NbP4S10Br5 in P-1
functional: ML-r2SCAN+rVV10 shifted to the HSE06 gap
static refractive index n(0): 2.34

hexagonal molybdenum disulfide (0001) covered by tantalum(110)
functional: ML-r2SCAN+rVV10 with HSE06 band edges
remark: this method failed a lab check
hole barrier height: 0.74 eV

ZrAs2 in P4/nmm
functional: ML-r²SCAN
spin-orbit-corrected cohesive energy E_coh: 4.75 eV/atom

GaAs0.3125Sb0.6875/Al0.5Ga0.5P on AlAs0.8125Sb0.1875(001)
functional: ML-HSE06 with spin–orbit coupling
estimated Eg(Al0.5Ga0.5P): 1.52 eV

In6Cs8Ge7O26 in P1
functional: ML-r2SCANh
estimated smallest direct gap: 3.32 eV

ordered Cu3Ta0.5Nb0.5S4 in P-4m2
functional: ML-r²SCAN
maximum d33 over all directions: 2.7 pC/N

hafnium trialuminide on an aluminum nitride (0001) substrate
functional: ML-r2SCAN with HSE06 band edges
remark: this method failed a lab check
hole barrier height: 3.15 eV

PdIr2V in Ama2
functional: ML-r²SCAN
θ_Debye: 401 K

KNdTe2 in R-3m
functional: ML-r2SCAN+rVV10
c-axis electron effective mass: 0.69 m₀

Mg2AgCr3Al4 in P-4m2
functional: ML-r²SCAN
longitudinal sound velocity: 5.81 km s⁻¹

GaV2Po in I4/mmm
functional: ML-r²SCAN
saturation magnetisation μ_0M_s: 0.000 T

Fe7Mg2Ca3 in R-3m
functional: ML-r²SCAN
lowest bulk plasmon energy: 10.7 eV

Ba2Al3Si3Ir4 in Cmce
functional: ML-r²SCAN
imaginary permittivity ε″ at 633 nm: 14.6

SnP2 in Pa-3
functional: ML-r²SCAN
bulk modulus divided by modulus of rigidity: 1.86

V8Al12C19 in R3m
functional: ML-r²SCAN
Young's modulus (Y): 320 GPa

tetragonal double perovskite WCaSr2O6, v_W, growth conditions most conducive to defect formation
functional: ML-r2SCAN with HSE06 band edges
remark: further charges may be stable
defect formation energy at the valence band maximum (q = +2): 3.14 eV